Machine-learning estimates, not calculations

Compound	Theory	Work of separation [J/m²]
Fd-3m Ge(110) on I-43m Li3NbO4(110)	estimated r²SCAN+rVV10	0.6
Zr₃AlN(001)/Ti₃Ge(110)	estimated r²SCAN+rVV10	2.88
Pm-3m Ni3Si(100) on Fm-3m HoTe(100)	estimated r²SCAN+rVV10	2.54
Bi₁₂GeO₂₀(100)/tin telluride (100)	estimated r²SCAN+rVV10	0.62